AgB7 (#38) / ML-DFT-r2SCAN / cohesive energy: 5.71 eV atom⁻¹
NbVMg (Imma) / ML-DFT-r2SCAN / cohesive energy: 4.17 eV atom⁻¹
YTa9SnPoS (#129) / ML-DFT-r2SCAN / cohesive energy: 6.85 eV atom⁻¹
Eu2ClF3 (#19) / ML-r2SCAN+rVV10 / cohesive energy: 5.27 eV atom⁻¹
Au2Cd2O5 (#127) / ML-DFT-r2SCAN / cohesive energy: 3.19 eV atom⁻¹
Zr3AuMn8 (#164) / ML-DFT-r2SCAN / cohesive energy: 4.03 eV atom⁻¹
KBi4O6Cl (#191) / ML-r2SCAN+rVV10 / cohesive energy: 3.89 eV atom⁻¹
BaEu4O5 (#87) / ML-DFT-r2SCAN / cohesive energy: 5.47 eV atom⁻¹
RhPt2SnBi2 (#164) / ML-r2SCAN+rVV10 / cohesive energy: 4.71 eV atom⁻¹
CdNi2O3 (Cmc21) / ML-r2SCAN+rVV10 / cohesive energy: 4.33 eV atom⁻¹
Mn8FeGe7N16 (#81) / ML-DFT-r2SCAN / cohesive energy: 4.54 eV atom⁻¹
Bi14PdBr16 (#2) / ML-r2SCAN+rVV10 / cohesive energy: 2.62 eV atom⁻¹
Ni2PtS6 (#162) / ML-r2SCAN+rVV10 / cohesive energy: 4.17 eV atom⁻¹
In9Sn14BiSb3 (#123) / ML-DFT-r2SCAN / cohesive energy: 2.74 eV atom⁻¹
C7H17Cl2F3N2O4Pt (#2) / ML-r2SCAN+rVV10 / cohesive energy: 4.11 eV atom⁻¹
Y3MnZn3 (#12) / ML-DFT-r2SCAN / cohesive energy: 3.16 eV atom⁻¹
InGa8 (#139) / ML-DFT-r2SCAN / cohesive energy: 2.63 eV atom⁻¹
Mn2TeSe (Pmn21) / ML-r2SCAN+rVV10 / cohesive energy: 3.71 eV atom⁻¹
RbGeSbBr6 (#149) / ML-r2SCAN+rVV10 / cohesive energy: 2.75 eV atom⁻¹
K2RuCl6 (P21/c) / ML-DFT-r2SCAN / cohesive energy: 3.25 eV atom⁻¹
Cs2LaS4 (#63) / ML-r2SCAN+rVV10 / cohesive energy: 4.14 eV atom⁻¹
indium(III) tungstate (In2W3O12) (#230) / ML-DFT-r2SCAN / cohesive energy: 5.78 eV atom⁻¹
Ba2Cd15Te3S18 (#58) / ML-DFT-r2SCAN / cohesive energy: 2.98 eV atom⁻¹
RbBe2F5 (C2) / ML-DFT-r2SCAN / cohesive energy: 5.06 eV atom⁻¹
ZnGa4CoCuTe8Ru (#1) / ML-r2SCAN+rVV10 / cohesive energy: 3.40 eV atom⁻¹
Hf10CuN12 (I4/m) / ML-DFT-r2SCAN / cohesive energy: 7.24 eV atom⁻¹
Cr4Ga2Ir2Pt5W (#63) / ML-DFT-r2SCAN / cohesive energy: 5.43 eV atom⁻¹
LiCu3S3 (#148) / ML-DFT-r2SCAN / cohesive energy: 3.65 eV atom⁻¹
AgAu3I4 (Pmn21) / ML-DFT-r2SCAN / cohesive energy: 2.39 eV atom⁻¹
SrY2Ga6 (#191) / ML-DFT-r2SCAN / cohesive energy: 3.69 eV atom⁻¹
Sc3TiO4 (#162) / ML-DFT-r2SCAN / cohesive energy: 6.60 eV atom⁻¹
discandium trisulfide (Sc2S3) (#166) / ML-r2SCAN+rVV10 / cohesive energy: 5.64 eV atom⁻¹